Rough figures, taken from calculations and perturbed at random

compound	system	functional	remark	transition level above valence band (-4/-6) [eV]
monoclinic hafnium dioxide	nearest-neighbor N$_{i}$–N$_{i}$ pair	approximate DFT-HSE06	the host may rearrange around N_i–N_i(-4); N_i–N_i(-4) may not be converged; N_i–N_i(-6) can rearrange into a lower defect; N_i–N_i(-6) is lower with its parts further apart; the host may rearrange around N_i–N_i(-6); N_i–N_i(-6) may not be converged	5.53